Surrogate-model predictions

hexagonal GaN, complex of Se substituting for N and an extra, interstitial Cu atom / estimated HSE06 / neutral-state association energy 0.95 eV
α-quartz SiO2, N_O-V_Si complex / ML-HSE06 / E_B (neutral) 3.3 eV
diamond cubic Si (#227), vanadium on a lattice site neighboring the sodium interstitial / ML-predicted HSE06 / binding energy (positive if they attract) (vanadium_Si(-1) + Na_i(+1) → vanadium_Si–Na_i(0)) 0.76 eV
baddeleyite (ZrO2), Mg_Zr-P_Zr complex / ML-estimated HSE06 / energy lowering upon pairing, Mg_Zr(-2) + P_Zr(-1) → Mg_Zr–P_Zr(-3) 0.12 eV
corundum (Al2O3), titanium on the aluminum site paired with a Cu_i interstitial / surrogate HSE06 / complex binding energy, Ti_Al(-1) + Cu_i(-1) → Ti_Al–Cu_i(-2) 0.59 eV
monoclinic HfO2, nearest-neighbor pair of a Cr atom at an interstitial site and W substituting for Hf / surrogate HSE06 / energy lowering upon pairing, W_Hf(0) + Cr_i(0) → W_Hf–Cr_i(0) 0.62 eV
4H-SiC (P63mc), N on Si's site next to interstitial Cr / ML-predicted HSE06 / binding energy (positive if they attract) (between neutral defects) 2.58 eV
rutile GeO2, Ca_Ge substitution paired with Te at an O site / ML-estimated HSE06 / binding energy of the pair in charge state +2 3.74 eV